Estimated by a model fitted to DFT

## Os(0001)/SnSb$_{2}$Te$_{4}$(0001) interface
ML-r2SCAN+rVV10 results
remark: this method failed a lab check: work of separation
work of separation W$_{sep}$: 1.93 J/m2

## P21/m MoTe2(001) on Fm-3m TaC(100)
ML-r2SCAN+rVV10 results
work of separation W$_{sep}$: 0.96 J/m2